interface between CuTe and β-Ga<sub>2</sub>O<sub>3</sub>(001) by ML-r2SCAN with HSE06 band edges (remark: this method failed a lab check) → electron injection barrier 1.01 eV